Rough figures, taken from calculations and perturbed at random

Formula & Space group & Case & Theory & Remark & Result \\
\hline
beta-Ga$_{2}$O$_{3}$ & - & Vac$_{Ga}$-Hf$_{Ga}$ complex & approximate HSE06 & the host may rearrange around Hf_Ga–v_Ga(+1); Hf_Ga–v_Ga can rearrange into a lower defect; v_Ga can rearrange into a lower defect & binding energy (positive if they attract) (Hf_Ga(+1) + v_Ga(0) → Hf_Ga–v_Ga(+1)) 0.4 eV \\
Si & - & Zn$_{Si}$-Te$_{Si}$ complex & approximate HSE06 & - & transition level above valence band (+1/0) 0.21 eV \\
2H-WSe$_{2}$ & P6$_{3}$/mmc & O$_{Se}$-Cl$_{Se}$ complex & approximate HSE06 & - & binding energy (positive if they attract) (Fermi level at mid-gap) -0.06 eV \\
rutile SnO2 & P42/mnm & Zn on Sn's site next to Zn on Sn's site & approximate HSE06 & the host may rearrange around Zn_Sn–Zn_Sn(-2) & transition level above valence band (-2/-3) 2.6 eV \\